Surrogate-model predictions

| Compound | Space group | Case | Theory | Remark | Result |
|---|---|---|---|---|---|
| monoclinic ZrO2 | P21/c | I on O's site next to Sc on Zr's site | ML-estimated HSE06 | - | Eb (positive means attraction) for (I_O–Sc_Zr)⁻² from I_O⁻¹ + Sc_Zr⁻¹ 0.45 eV |
| zinc(II) selenide | - | V_Se-mediated As_Se diffusion, 3+ charge state | ML-predicted r2SCAN | - | migration barrier 1.5 eV |
| zinc-blende boron nitride | - | Cuᵢ–V_B | ML-estimated HSE06 | - | Eb (positive means attraction) for neutral pair from neutral constituents 7.58 eV |
| silicon | - | Naᵢ–Cᵢ | ML-HSE06 | shallow levels aren't counted | charge-state transition level (0/+1) under the CBM 0.55 eV |
| cubic zinc(II) sulfide | No. 216 | V_Zn-mediated Y_Zn diffusion, zinc-blende, 1- charge state | ML-r2SCAN | - | migration barrier 1.58 eV |
| α-Al2O3 | R-3c | Ga on Al's site next to La on Al's site | ML-estimated HSE06 | - | Eb (positive means attraction) for neutral pair from neutral constituents 0.1 eV |
| α-quartz silicon dioxide | - | Kᵢ–Sn_Si | ML-HSE06 | shallow levels aren't counted | charge-state transition level (−1/+1) referenced to the VBM 4.98 eV |
| aluminum nitride | - | Na_Al–In_Al | ML-predicted HSE06 | shallow levels aren't counted | charge-state transition level (−1/0) referenced to the VBM 1.23 eV |
| InGaZnO4 | P2/m | Sb on In's site next to interstitial N, an ordered alloy | ML-estimated HSE06 | - | Eb (positive means attraction) for (Sb_In–Nᵢ)⁺³ from Sb_In⁺² + Nᵢ⁺¹ -0.77 eV |
| cubic silicon carbide | No. 216 | Fe diffusing interstitially, 3C, 3+ charge state | ML-r2SCAN | - | migration barrier 3.01 eV |
| gallium(III) arsenide | - | Crᵢ–Zr_Ga | ML-HSE06 | - | Eb (positive means attraction) for (Zr_Ga–Crᵢ)⁺¹ from Zr_Ga⁺¹ + Crᵢ⁰ 0.32 eV |
| beta-silicon nitride | No. 176 | As_Si–Ag_Si | ML-predicted HSE06 | - | Eb (positive means attraction) for (Ag_Si–As_Si)⁰ from Ag_Si⁻¹ + As_Si⁺¹ 1 eV |
| rutile germanium oxide | - | In_Ge–Ca_Ge | ML-HSE06 | shallow levels aren't counted | charge-state transition level (0/+1) referenced to the VBM 0.4 eV |
| cubic dicopper oxide | No. 224 | Fe diffusing interstitially, cuprite, 3+ charge state | surrogate r2SCAN | - | migration barrier 0.61 eV |
| monoclinic gallia | - | Hᵢ–Sc_Ga | ML-predicted HSE06 | - | Eb (positive means attraction) for Fermi level at the host's own trapped hole's level 0.09 eV |
| magnesia | - | Nᵢ–Beᵢ | ML-predicted HSE06 | - | Eb (positive means attraction) for Fermi energy at the valence band edge -1.46 eV |